Estimated by a model fitted to DFT

Formula  Method  Remark  Ideal work of separation (W_sep) [J/m^2]
ZnSiN2(010) covered by ZnSe(100)  surrogate r2SCAN+rVV10  -  0.79
Xe(110) covered by TbVO4(100)  surrogate r2SCAN+rVV10  -  0.18
Mo(100) covered by PtSn2(110)  surrogate r2SCAN+rVV10  -  3.13
R-3 CaMgC2O6(10-14) on Pnma GeSe(100)  surrogate r2SCAN+rVV10  -  0.36
Ca3Ti2O7(100) covered by NbGa3(001)  surrogate r2SCAN+rVV10  this method failed a lab check: work of separation  1.65
TiC(100) covered by MgB2(10-10)  surrogate r2SCAN+rVV10  -  4.54
SnO2(100) covered by YCu5(11-21)  surrogate r2SCAN+rVV10  this method failed a lab check: work of separation  2.38
LaPb3(110) covered by ScSb(100)  surrogate r2SCAN+rVV10  -  1
Fm-3m Al(100) on Fm-3m ThP(100)  surrogate r2SCAN+rVV10  -  1.37
SnSe(010) [Cmcm] covered by Si(100)  surrogate r2SCAN+rVV10  -  1.03
AuSn(10-11) covered by Zr2Ni(110)  surrogate r2SCAN+rVV10  -  3.3
Pm-3m LuPd(111) on Fd-3m LiGa(110)  surrogate r2SCAN+rVV10  -  2.04
ZrSiO4(110) covered by Nb(100)  surrogate r2SCAN+rVV10  this method failed a lab check: work of separation  1.66
F-43m ZnS(110) on Pnma SrTa2O6(100)  surrogate r2SCAN+rVV10  -  0.99
Ta3B2(100) covered by Ta2C(0001)  surrogate r2SCAN+rVV10  -  5.35
Pb(100) covered by Ti3Se4(10-10)  surrogate r2SCAN+rVV10  -  0.85